Rough figures, taken from calculations and perturbed at random

approximate DFT-HSE06 predicts that a fluorine interstitial paired with substitutional nitrogen on the oxygen site in monoclinic HfO2 (remark: N_O–F_i(+3) can rearrange into a lower defect; the host may rearrange around N_O–F_i(+3); N_O–F_i can rearrange into a lower defect; F_i can rearrange into a lower defect) has a binding energy (positive = bound) for (N_O-F_i)^+3 formed from N_O^+4 + F_i^-1 of 2.4 eV.